At room temperature, SnPd₂Se has an ML-estimated characteristic Debye temperature of 295 K.

At room temperature, Ni4Sb9.12Sn2.88 has an ML-estimated characteristic Debye temperature of 251 K.

At room temperature, Nd₅NbCdSe₂O₉ has an ML-estimated characteristic Debye temperature of 335 K.

At room temperature, Sr₀.₄₉Ca₀.₅₁PPd₃ has an ML-estimated characteristic Debye temperature of 217 K.